compound, symmetry, case, method, remark, result
orthorhombic CdTiO3, Pnma, -, ML-r²SCANh, without LO-TO splitting, highest-frequency Γ mode without LO–TO splitting 792 cm-1
Hg3As4O8, P212121, -, "ML-r²SCAN, quasi-harmonic to first order", -, mean linear thermal expansion coefficient at 300 K from r2SCAN 16 ×10⁻⁶ K⁻¹
Ti3NiC(0 1 1), Cmcm, -, ML-RPBE, -, DFT-RPBE adsorption energy E_ads of H -0.9 eV
Li3TaO4, I4/mmm, -, ML-GGA-PBEsol, -, static dielectric constant κ 49
LiY3Ga2, P3m1, "neutral V_Ga defect, gallium chemical potential at its upper limit", ML-r²SCAN, -, ΔE_f 2.6 eV
Ti2AlGaPd2, P3m1, "neutral V_Ga defect, gallium chemical potential at its upper limit", ML-r²SCAN, -, ΔE_f 2.5 eV
HfNi gate electrode on a-HfO2, -, -, ML-r²SCAN, a learned potential made the glass, unrelaxed W_ad 3.5 J m⁻²
Cd(0001) deposited on rhombohedral trifluoride-type AlF3(11−20), -, -, ML-r²SCAN+rVV10 with HSE06 band edges, -, n-type Schottky barrier height 1.1 eV
Al(111) deposited on O-terminated delafossite-type PdCoO2(0001), -, -, ML-r²SCAN+rVV10, this method failed a lab check, work of separation (WoS) 3.9 J m⁻²
La2PdSiO6(0 1 0), P2_12_12_1, -, ML-r²SCAN+U+rVV10, -, E_vac − E_VBM 5.5 eV
CrB2/InGaP2(001) stack, -, -, ML-r²SCAN, -, interface energy E_int 1.5 J m⁻²
hexagonal WC(10-11) with a monoclinic HfZrO4(001) [ferroelectric hafnia (100)] overlayer, -, -, ML-r²SCAN+rVV10, this method failed a lab check, work of interfacial separation 2.8 J m⁻²
Ba5Si12WC16N4, P-1, V_C defect, ML-DD-RSH-CAM, further charges may be stable, (0/-1) acceptor level above the valence band 1.0 eV
Gd3HfZn2Pt10, P4/mmm, -, ML-r²SCAN, -, Drude plasma energy ħΩ_p 3.5 eV
Li2PbMgO4(1 1 0), I-4m2, -, ML-RPBE, -, DFT-RPBE adsorption energy E_ads of C 3.6 eV
CuMg2GaSe4, I-42m, Ca on Mg's site, ML-r²SCAN with HSE06 band edges, further charges may be stable, (0/-1) acceptor level above the valence band 2.6 eV